{"formula": "ZrAg on O-terminated diamond(001)", "xc": "ML-r2SCAN with HSE06 band edges", "remark": "this method failed a lab check", "n-type Schottky barrier height [eV]": 3.33}
{"formula": "ErGa3 on AlGaN2(10-10)", "xc": "ML-r2SCAN with HSE06 band edges", "remark": "this method failed a lab check; 4f levels left out", "n-type Schottky barrier height [eV]": 1.64}
{"formula": "interface between YPb2 and GaAs (110)", "xc": "ML-r2SCAN with HSE06 band edges", "remark": "this method failed a lab check", "n-type Schottky barrier height [eV]": 0.52}
{"formula": "interface between ScP and AlGaN2 (0001)", "xc": "ML-r2SCAN with HSE06 band edges", "remark": "this method failed a lab check", "n-type Schottky barrier height [eV]": 1.89}